Properties predicted by machine learning for possibly hypothetical materials (not calculations)

Al$_{19.4}$Hf$_{17.2}$O$_{63.4}$ glass / ML-r2SCAN with HSE06's shift (remark: a learned potential made the glass; this method failed a lab check) / estimated Tauc optical gap: 5.8 eV
cubic KH(110)/rhombohedral BaSnF6(01-12) stack / ML-r2SCAN+rVV10 with HSE06 band edges / valence band discontinuity ΔE$_v$ (positive if higher in KH): 5.4 eV
triclinic Mg$_8$Si$_5$Sn$_5$O$_{28}$ (space group No. 2), neutral V$_\text{Mg}$ center, magnesium chemical potential at its upper limit / ML-r2SCAN / defect formation energy: 9.3 eV
wurtz-stannite AgCd$_2$GaS$_4$(100) contacted by orthorhombic PtSi(011) / ML-r2SCAN+rVV10 with HSE06 band edges (remark: this method failed a lab check) / electron barrier height: 0.6 eV
orthorhombic CuSnBr (space group No. 62), neutral V$_\text{Br}$ center, bromine chemical potential at its upper limit / ML-r2SCAN+rVV10 / defect formation energy: 2.4 eV
monoclinic Ca$_2$TaN$_3$ (space group No. 15), V$_\text{Ta}$ center / ML-HSE06 (remark: further charges may be stable) / ε(−/0) − E$_v$: 2.1 eV
trigonal LiNbCo$_2$ (10$\bar{1}$1) (space group No. 164) / ML-r2SCAN / surface energy per unit area: 1.7 J/m2
Cd(0001) contact to monolayer PtSe$_2$ / ML-r2SCAN+rVV10 / work of separation without relaxation: 0.6 J/m2